Machine-learning estimates, not calculations

Ir(111) on ScN(001) (rock salt structure)
functional: ML-r2SCAN+rVV10
remark: this method failed its lab check
work of separation: 2.2 J/m²

LiTl(111) [Pm-3m]/TiTc(110) [Pm-3m] stack
functional: ML-r2SCAN+rVV10
work of separation: 2.1 J/m²

TiRu(100) [Pm-3m]/Rb2ZnCl4(010) [Pnma] stack
functional: ML-r2SCAN+rVV10
remark: this method failed a lab check: work of separation
work of separation: 0.7 J/m²

La(0001) [P6_3/mmc]/TaB2(0001) [P6/mmm] stack
functional: ML-r2SCAN+rVV10
work of separation: 3.9 J/m²

PbI2(0001) [P6_3mc] [4H polytype]/TeO2(110) [P4_12_12] stack
functional: ML-r2SCAN+rVV10
work of separation: 0.2 J/m²

AuSn4(110) [Ccce]/KHoS2(0001) [R-3m] stack
functional: ML-r2SCAN+rVV10
remark: this method failed a lab check: work of separation
work of separation: 0.6 J/m²

Cd(0001) deposited on LiCl(110)
functional: ML-r2SCAN+rVV10
remark: this method failed a lab check: a work of adhesion's change between two substrates
work of separation: 0.3 J/m²

Ag3Sn(001) [Pmmn]/LaTe(100) [Fm-3m] stack
functional: ML-r2SCAN+rVV10
work of separation: 1.3 J/m²